Rough figures, taken from calculations and perturbed at random.

Method: approximate r2SCAN+rVV10 with HSE06 band edges; property: valence-band offset (MoTe₂ minus MgBr₂); structure: a bilayer with MgBr₂ on top of MoTe₂ (remark: this method failed a lab check: barrier for holes); value: about 3.2 eV.
Based on approximate r2SCAN with HSE06 band edges, the Schottky barrier Φ_p for Ni₃Si in contact with AlN (101̄0) (remark: this method failed its lab check) is estimated at 2.9 eV.
For a Σ3 twist (110) grain boundary in Cu with S in hole 1, the E_seg per defect at the approximate r²SCAN level of theory is about -0.7 eV.
According to approximate r²SCAN, the conduction-band offset (Si₀.₅Ge₀.₅ minus Si) for the Si₀.₅Ge₀.₅/Si(110) heterointerface (remark: the alloy is an ordered stand-in) equals about 0.0 eV.
Estimated ΔE_seg (Si₀.₅Ge₀.₅ bulk → interface) for H in an interfacial interstitial site of the Si₀.₅Ge₀.₅/Si(001) heterostructure (1.69×10¹⁴ per cm²) (remark: the alloy is an ordered stand-in) (approximate HSE): -0.05 eV.
In the case of Hf migration by the vacancy mechanism in AlAs (F-43m, zinc-blende, on Al's site, paired with a vacancy of Al, charge -2), the maximum saddle-point energy of jumps in which the solute moves from approximate r²SCAN is 0.2 eV.
Approximate r²SCAN puts the E(d = 4.28 Å) − E(nearest pair) for q = +1 (lowest found) for F on O's site next to Zr on Hf's site in monoclinic HfO2 (P21/c) at 0.08 eV.
What does approximate r²SCAN give for the ΔE_seg (GaN bulk → interface) of silicon substituted for aluminum or gallium at the interface between AlN and the GaN(0001) substrate (0.71×10¹⁴ per cm²)? 0.30 eV.
The approximate HSE value of the complex binding energy for neutral defects (energy released on pairing) for F on O's site next to F on O's site in MgO (Fm-3m) is about 0.53 eV.
Within the approximate HSE approximation, the complex binding energy for neutral defects (energy released on pairing) for a vacancy of Si next to interstitial F in 4H-SiC (P63mc) (remark: v_Si–F_i can rearrange into a lower defect; v_Si can rearrange into a lower defect) takes the value about 5.41 eV.
Property: E(Si site, 1st atomic layer of Si₀.₅Ge₀.₅) − E(main interface site); system: B in place of Ge or Si at the interface of Si0.5Ge0.5 on Si(111) (1.95×10¹⁴ per cm²) (remark: the alloy is an ordered stand-in); approximate r²SCAN value: about 0.02 eV.
We report the approximate r²SCAN energy on the In site in the fourth atomic layer of In₀.₅Ga₀.₅P relative to the main interface site for Mn substituting for Al, Ga or In at the In₀.₅Al₀.₅P/In₀.₅Ga₀.₅P(001) interface (1.55×10¹⁴ per cm²) as 0.10 eV.
Evaluating the migration barrier for 3D diffusion for Tiᵢ diffusion in ZnS (F4̄3m, #216, zinc-blende, singly positive, unpaired electrons: 3) (remark: If the spin changes on the way, to 1 unpaired electrons, the barrier in r2SCAN could be as low as 1.22 eV; If the spin changes on the way, to 1 unpaired electrons, the barrier in HSE06 could be as low as 1.34 eV) with approximate HSE gives about 1.50 eV.
Using approximate HSE, we find that the migration barrier within the (1 0 0) plane for Mnᵢ diffusion in HfO₂ (P2₁/c, #14, monoclinic, triply positive, unpaired electrons: 4) is about 3.0 eV.
With the approximate HSE functional, the ΔE_seg (GaSb bulk → interface) for Te in place of Sb at the interface of InAs on GaSb(001) (1.33×10¹⁴ per cm²) works out to about -0.14 eV.
Our approximate HSE06+SOC estimate of the conduction-band offset (In₀.₃₇₅Ga₀.₆₂₅As₀.₀₆₂₅P₀.₉₃₇₅ minus In₀.₆₈₇₅Ga₀.₃₁₂₅P) for In0.6875Ga0.3125P/In0.375Ga0.625As0.0625P0.9375 on AlAs0.9375Sb0.0625(001) is 0.13 eV.
Our approximate r2SCAN+rVV10 with HSE06 band edges estimate of the Schottky barrier Φ_n for the ML GaS/Ni (110) interface (remark: this method failed a lab check: a barrier's change between two contacts, against spectra) is -0.11 eV.
